These calculated values have been blurred a little, so none is exact.

Note on the phosphorus impurity in a cavity of the amorphous Ti0.50Si0.50 overlayer at its contact with the silicon substrate (site 2, neighbouring 3 Ti and 5 Si, sample 23): shift of the electron barrier with approximate r2SCAN (Ansatz, on VASP's structure) is 0.08 eV.
In the case of a-Ti0.50Si0.50/Si interface model 17 with Ga_Si in plane 3 (site 1, 4 Si in the first shell), the shift of the electron barrier from approximate HSE06 + spin-orbit coupling is about 0.62 eV.
With exchange and correlation described by approximate r2SCAN (VASP, relaxed), the shift of the electron barrier for B_Ge on the film side of the a-Ti0.50(Si,Ge)0.50/Si0.5Ge0.5 contact (wide sample 3, site 3, neighbors: 4 Ti + 3 Si) is 0.0 eV.
As for the tin impurity in a cavity of the amorphous Ti0.50Si0.50 overlayer at its contact with the silicon substrate (site 1, neighbouring 4 Ti and 5 Si, sample 12), the shift of the electron barrier with approximate r2SCAN (VASP, relaxed) comes out at about 0.01 eV.
Approximate HSE06 + spin-orbit coupling shift of the electron barrier for C_Si at the a-Ti0.50Si0.50/Si contact (sample 14, plane 2, site 4, neighbours: 3 Ti, 3 Si): 0.34 eV.
When a-Ti0.50Si0.50/Si interface model 9 with As_Si in plane 4 (site 4, 4 Si in the first shell) is treated with approximate r2SCAN (VASP, relaxed, k points: 4), the shift of the electron barrier is -0.31 eV.
Approximate r2SCAN (VASP, relaxed) puts the shift of the electron barrier for C_Si at the a-Zr0.50Si0.50/Si contact (sample 3, plane 1, site 3, neighbours: 2 Zr, 4 Si) at about 0.17 eV.
With exchange and correlation described by approximate HSE06 (Ansatz, unrelaxed, spin: True), the shift of the electron barrier for B for Si in plane 3 (site 1, with 4 Si as neighbours) at a contact of amorphous Ti0.50Si0.50 on Si, sample 5 is about 0.5 eV.
For a system consisting of Ga-doped a-Ti0.62(Si,Ge)0.38/Si0.5Ge0.5 contact sample 3 (dopant on Si site 1, plane 2, coordination: 1 Ge + 3 Si), the approximate r2SCAN (VASP, relaxed, force limit: 0.01) shift of the electron barrier is about 0.1 eV.
As for In_Si at the a-Ti0.50Si0.50/Si contact (sample 23, plane 3, site 4, neighbours: 1 Ti, 4 Si), the shift of the electron barrier with approximate HSE06 + spin-orbit coupling comes out at 0.38 eV.
This section concerns Se-doped a-Ti0.50(Si,Ge)0.50/Si0.5Ge0.5 contact sample 14 (dopant on Si site 1, plane 4, coordination: 2 Ge + 2 Si), whose shift of the electron barrier in approximate r2SCAN (VASP, unrelaxed) is -0.46 eV.
The table lists the approximate HSE06 + spin-orbit coupling shift of the electron barrier for a-Ti0.33Si0.67/Si interface model 4 with As_Si in plane 3 (site 1, 4 Si in the first shell) as -0.80 eV.
The table lists the approximate HSE06 + spin-orbit coupling shift of the electron barrier for an amorphous Ti0.50(Si,Ge)0.50 contact on Si0.5Ge0.5 (sample 9) with the Ge atom at site 4 of layer 1 (coordinated to 3 Ti, 2 Ge and 1 Si) replaced by Ga as about 0.09 eV.
